Estimates, from a fitted model

For each compound: ML-estimated lattice thermal conductivity [W/(m K)]; ML-estimated enthalpy of formation from the elements [eV/atom]; ML-estimated highest optical phonon frequency [cm⁻¹]; ML-estimated thermal conductivity λ [W/(cm K)]; ML-estimated Debye temperature [kelvin]
MgTi(PdSe)2 = 2.04, -0.90, 311, 0.0134, 246
Ba0.8648Ca0.0552Fe4Sb12.04 = 1.86, -0.21, 247, 0.0190, 294
Lu3Cu3MoRu3Pt4 = 3.48, -0.51, 259, 0.119, 261
ZrAuSn = 4.32, -0.61, 193, 0.095, 261
ONiBi = 4.59, -0.70, 459, 0.184, 234
Al2OsS = 7.0, -0.65, 460, 0.130, 364
Ta9Mn6Ga20Rh6 = 4.35, -0.42, 291, 0.116, 335
TmCo0.9Ir0.1Sb = 2.73, -0.76, 241, 0.0162, 275